Machine-learning estimates, not calculations

polar orthorhombic hafnium oxide (Pca21, orthorhombic), pair made of N at the O position and Lu at the Hf position (NO–LuHf)
functional: surrogate HSE06 hybrid DFT
remark: shallow levels aren't counted
double acceptor level (-/2-) above Ev: 2.2 eV